These calculated values have been blurred a little, so none is exact

approximate HSE06 gives a $\mathrm{Ni_{i}}$-$\mathrm{Se_{Si}}$ pair in c-elemental silicon a binding energy E$_b$ ($\mathrm{Se_{Si}}^{•}$ + $\mathrm{Ni_{i}}^{×}$ → ($\mathrm{Se_{Si}}$–$\mathrm{Ni_{i}}$)$^{•}$, positive means attraction) of -0.03 eV. approximate HSE06 gives a $\mathrm{N_{O}}$-$\mathrm{Al_{Hf}}$ pair in orthorhombic hafnium(IV) oxide (Pca2$_1$) a binding energy E$_b$ (neutral defects, positive means attraction) of 1.77 eV.